# Machine-learning estimates for possibly hypothetical materials

## C8H12HgO2S2 (P-1, triclinic)
ML-r²SCAN+rVV10 shifted to the HSE06 gap results
Abbe value: 23

## CaHg3Cd3O6(OH)Cl (C2/m)
ML-r²SCAN+rVV10 shifted to the HSE06 gap results
Abbe value: 15

## Na2Lu2La2TeO10 (P2_1/c, monoclinic)
ML-r²SCAN shifted to the HSE06 gap results
Abbe value: 44

## In(IO3)3 (R-3)
ML-r²SCAN+rVV10 shifted to the HSE06 gap results
Abbe value: 27

## Rb2Mn3Se4 (Ibam, orthorhombic)
ML-r²SCAN+rVV10 shifted to the HSE06 gap results
Abbe value: 13

## FrEu2I5 (P2_1/c, monoclinic)
ML-r²SCAN+rVV10 shifted to the HSE06 gap results
Abbe value: 25

## AcLa3Ce4Br8O8 (C2/c, monoclinic)
ML-r²SCAN+U shifted to the HSE06 gap results
Abbe value: 39

## Na9AlIn3SeBr19 (P2_12_12, orthorhombic)
ML-r²SCAN+rVV10 shifted to the HSE06 gap results
Abbe value: 18

## Ag4Sc2O5 (Pnna, orthorhombic)
ML-r²SCAN shifted to the HSE06 gap results
Abbe value: 12

## CsLiAgH3 (P2_1/m, monoclinic)
ML-r²SCAN shifted to the HSE06 gap results
Abbe value: 12

## AuSb2H4F16 (P-1)
ML-r²SCAN+rVV10 shifted to the HSE06 gap results
Abbe value: 59

## SbO(PO4) (Cc, monoclinic)
ML-r²SCAN shifted to the HSE06 gap results
Abbe value: 53